At the ML-r2SCAN+rVV10 level, a-Sr₀.₇₂La₀.₂₂Si₀.₀₆O₁.₁₇ (remark: a learned potential made the glass) shows a gravimetric density of 4.78 g cm⁻³.

According to ML-r²SCAN, a-B₄₀Fe₅₃Si₇ (remark: a learned potential made the glass) has a gravimetric density of 6.57 g cm⁻³.

According to ML-r2SCAN+rVV10, a-Al₀.₈₁W₀.₁₂B₀.₀₇O₁.₆₈ (remark: a learned potential made the glass) has a gravimetric density of 3.85 g cm⁻³.

According to ML-r2SCAN+rVV10, a-Ta₀.₈₈Ge₀.₁₂O₂.₄₄ (remark: a learned potential made the glass) has a gravimetric density of 7.09 g cm⁻³.

According to ML-r2SCAN+rVV10, a-Bi₀.₅Sr₀.₃₅P₀.₁₅O₁.₄₇₅ (remark: a learned potential made the glass) has a gravimetric density of 6.36 g cm⁻³.

According to ML-r2SCAN+rVV10, a-W₀.₅₇Ba₀.₃₅Hf₀.₀₈O₂.₂₂ (remark: a learned potential made the glass) has a gravimetric density of 6.01 g cm⁻³.

At the ML-r²SCAN level, a-N₁₉W₂₆Zr₅₅ (remark: a learned potential made the glass) shows a gravimetric density of 9.34 g cm⁻³.

According to ML-r2SCAN+rVV10, a-Bi₀.₉₃Sc₀.₀₇O₁.₅ (remark: a learned potential made the glass) has a gravimetric density of 8.12 g cm⁻³.

According to ML-r2SCAN+rVV10, a-Sc₃₇Te₆₃ (remark: a learned potential made the glass) has a gravimetric density of 4.89 g cm⁻³.

At the ML-r2SCAN+rVV10 level, a-Al₀.₅₂Nb₀.₂₅Te₀.₂₃O₁.₈₆₅ (remark: a learned potential made the glass) shows a gravimetric density of 4.26 g cm⁻³.

At the ML-r2SCAN+rVV10 level, a-In₀.₈₆B₀.₀₉Zr₀.₀₅OxNy (N/(N+O) = 0.42) (remark: a learned potential made the glass) shows a gravimetric density of 6.50 g cm⁻³.

According to ML-r2SCAN+rVV10, a-Ga₀.₆₆Si₀.₃₄O₁.₆₇ (remark: a learned potential made the glass) has a gravimetric density of 3.97 g cm⁻³.

At the ML-r2SCAN+rVV10 level, amorphous Zn59Sn32P9 oxide (remark: a learned potential made the glass) shows a gravimetric density of 5.71 g cm⁻³.

According to ML-r2SCAN+rVV10, a-Sn₀.₃₇Nb₀.₂₉Zn₀.₂₅Ga₀.₀₉O₁.₈₅ (remark: a learned potential made the glass) has a gravimetric density of 5.70 g cm⁻³.

According to ML-r²SCAN, amorphous Co₃₃Fe₂₁Si₁₇W₂₉ alloy (remark: a learned potential made the glass) has a gravimetric density of 11.85 g cm⁻³.

According to ML-r2SCAN+rVV10, a-Hf₀.₄₄Ga₀.₃₃La₀.₂₃O₁.₇₂ (remark: a learned potential made the glass) has a gravimetric density of 7.34 g cm⁻³.

At the ML-r2SCAN+rVV10 level, amorphous Al44Ba31Te25 oxide (remark: a learned potential made the glass) shows a gravimetric density of 4.51 g cm⁻³.

At the ML-r2SCAN+rVV10 level, a-Al₀.₃₅B₀.₃₁Si₀.₂₉Zr₀.₀₅O₁.₆₇ (remark: a learned potential made the glass) shows a gravimetric density of 2.51 g cm⁻³.

At the ML-r2SCAN+rVV10 level, amorphous Ge25S75 (remark: a learned potential made the glass) shows a gravimetric density of 2.48 g cm⁻³.

According to ML-r2SCAN+rVV10, a-Ga₃₇S₂₁Sb₁₈Te₂₄ (remark: a learned potential made the glass) has a gravimetric density of 5.01 g cm⁻³.

At the ML-r2SCAN+rVV10 level, a-Ge₄₆P₂₁Se₂₁Te₁₂ (remark: a learned potential made the glass) shows a gravimetric density of 4.69 g cm⁻³.

At the ML-r²SCAN level, amorphous Sn51Al35N14 (remark: a learned potential made the glass) shows a gravimetric density of 4.95 g cm⁻³.

At the ML-r2SCAN+rVV10 level, a-Zn₀.₄₁Ga₀.₂₇Al₀.₂₄In₀.₀₈O₁.₂₉₅ (remark: a learned potential made the glass) shows a gravimetric density of 4.92 g cm⁻³.

At the ML-r2SCAN+rVV10 level, a-Al₀.₅₄Si₀.₄₆OxNy (N/(N+O) = 0.18) (remark: a learned potential made the glass) shows a gravimetric density of 2.84 g cm⁻³.